crystal & space group & functional & cohesive energy [eV/atom] \\
\hline
Sc$_2$Ni$_3$Ga$_5$ & Cmc2$_1$, No. 36 & ML-DFT-r2SCAN & 4.17 \\
Y$_2$PdZn$_6$ & C2/m, No. 12 & ML-DFT-r2SCAN & 2.80 \\
PbBi$_2$O$_5$ & Cmcm, No. 63 & ML-DFT-r2SCAN & 3.77 \\
Ca$_3$Ru$_2$O$_7$ & P2/c, No. 13 & ML-DFT-r2SCAN & 5.43 \\
LaGeSi & I$\bar{4}$m2, No. 119 & ML-DFT-r2SCAN & 4.82 \\
Bi$_5$As$_6$ & R3m, No. 160 & ML-DFT-r2SCAN & 2.55 \\
IrLa$_3$Rh$_4$O$_{12}$ & Pm, No. 6 & ML-DFT-r2SCAN & 5.71 \\
Sr$_3$TeO$_6$ & C2/c, No. 15 & ML-DFT-r2SCAN & 5.03 \\